GaBeCuSe$_{3}$ [#8], substitutional vanadium on the Cu site; ML-r2SCAN with HSE06 band edges (remark: further charges may be stable); (0/+) donor level above the valence band: 1.48 eV
beryllium tungstate (BeWO$_{4}$) [#13], substitutional Y on the Be site (Y$_{Be}$); ML-HSE06 hybrid DFT (remark: further charges may be stable); (0/+) donor level above the valence band: 3.86 eV
LiIn2AsSe2 [P-62m], Cl on Se's site; ML-r2SCAN+rVV10 with HSE06 band edges (remark: further charges may be stable); (0/+) donor level above the valence band: 1.25 eV
yavapaiite-type BaHfP$_{2}$O$_{8}$, substitutional Cl on the O site (Cl$_{O}$); ML-HSE06 hybrid DFT (remark: further charges may be stable); (0/+) donor level above the valence band: 4.55 eV
La3InS6 [Cmc21], La on In's site; ML-HSE06 hybrid DFT (remark: further charges may be stable); (0/+) donor level above the valence band: 0.46 eV
Bi$_{7}$RbTe$_{4}$O$_{9}$ [#164], substitutional F on the O site (F$_{O}$); ML-r2SCAN with HSE06 band edges (remark: further charges may be stable); (0/+) donor level above the valence band: 0.88 eV
half-Heusler RhZrSb, substitutional Se on the Sb site (Se$_{Sb}$); ML-DD-RSH-CAM (remark: further charges may be stable); (0/+) donor level above the valence band: 1.41 eV
KErW2O8 [C2/c], interstitial Er; ML-HSE06 hybrid DFT (remark: further charges may be stable; 4f levels left out); (0/+) donor level above the valence band: 4.26 eV
AuSeO$_{3}$ [#2], substitutional C on the O site (C$_{O}$); ML-DD-RSH-CAM (remark: further charges may be stable); (0/+) donor level above the valence band: 1.19 eV
wadeite (ZrK$_{2}$Si$_{3}$O$_{9}$), substitutional Nb on the Zr site (Nb$_{Zr}$); ML-r2SCAN with HSE06 band edges (remark: further charges may be stable); (0/+) donor level above the valence band: 4.29 eV
Li2Mo2O7 [P-1], interstitial O; ML-r2SCAN with HSE06 band edges (remark: further charges may be stable); (0/+) donor level above the valence band: 1.83 eV
ZnSr$_{2}$N$_{2}$ [#139], native N interstitial (N$_{i}$); ML-r2SCAN with HSE06 band edges (remark: further charges may be stable); (0/+) donor level above the valence band: 0.54 eV